Estimated by a model fitted to DFT

zinc-blende ZnS, interstitial vanadium atom next to the Zn vacancy by estimated DFT-HSE06 => pair binding energy for V(Zn)[0] + vanadiumᵢ[2+] → (V(Zn)-vanadiumᵢ)[2+] (positive = bound) 1.48 eV
ordered Hf₀.₅Zr₀.₅O₂ [No. 7], nearest-neighbor Mn(Hf)–C(Hf) pair, alloy in an ordered configuration by ML-DFT-HSE06 => pair binding energy for C(Hf)[3+] + Mn(Hf)[2+] → (C(Hf)-Mn(Hf))[5+] (positive = bound) 0.2 eV
zinc-blende gallium arsenide [No. 216], nearest-neighbor Crᵢ–B(Ga) pair by ML-estimated DFT-HSE06 => pair binding energy for B(Ga)[0] + Crᵢ[+] → (B(Ga)-Crᵢ)[+] (positive = bound) 0.17 eV
monoclinic HfO2 [P21/c], Ba on Hf's site next to interstitial N by ML-DFT-HSE06 => pair binding energy for neutral pair from neutral constituents (positive = bound) 3.23 eV
corundum (alumina), nearest-neighbor Sr(Al)–Fe(Al) pair by ML-estimated DFT-HSE06 => pair binding energy for Fe(Al)[+] + Sr(Al)[+] → (Fe(Al)-Sr(Al))[2+] (positive = bound) 0.5 eV
zinc-blende ZnTe, nearest-neighbor V(Zn)–Hf(Zn) pair by estimated DFT-HSE06 => pair binding energy for neutral pair from neutral constituents (positive = bound) 3.53 eV
quartz-type germanium dioxide, nearest-neighbor C(Ge)–As(Ge) pair by ML-estimated DFT-HSE06 => pair binding energy for neutral pair from neutral constituents (positive = bound) 0.78 eV
rhombohedral lanthanum aluminate [No. 167], nearest-neighbor Mo(Al)–Ga(O) pair by surrogate DFT-HSE06 => pair binding energy for neutral pair from neutral constituents (positive = bound) 2.14 eV
4H-silicon carbide [No. 186], nearest-neighbor Y(C)–Cl(C) pair by ML-estimated DFT-HSE06 => pair binding energy for neutral pair from neutral constituents (positive = bound) 1.79 eV
diamond-cubic germanium, nearest-neighbor Liᵢ–Crᵢ pair by ML-predicted DFT-HSE06 => pair binding energy for neutral pair from neutral constituents (positive = bound) 0.41 eV
bixbyite indium oxide, nearest-neighbor Naᵢ–Be(In) pair by ML-DFT-HSE06 => pair binding energy for Be(In)[0] + Naᵢ[+] → (Be(In)-Naᵢ)[+] (positive = bound) 0.58 eV
rutile (titanium dioxide), nearest-neighbor Se(O)–Cl(O) pair by ML-estimated DFT-HSE06 => pair binding energy for Cl(O)[+] + Se(O)[0] → (Cl(O)-Se(O))[+] (positive = bound) 0.06 eV